BaCaNiF6 in P-31c
functional: ML-r2SCAN+U
G: 19.9 GPa

BaPt2Sb2 in P4/nmm, (100) surface
functional: ML-r²SCAN
E_vac − EF: 3.78 eV

technetium in Im3̄m, dilute Sn solute
functional: ML-r²SCAN
enthalpy of dissolution of the solute from its elemental form: 0.12 eV

melt-quenched amorphous C₅₉N₄₁ (ρ = 2.067 g/cm³)
functional: ML-r²SCAN
remark: a learned potential made the glass
static dielectric constant ε0: 7.11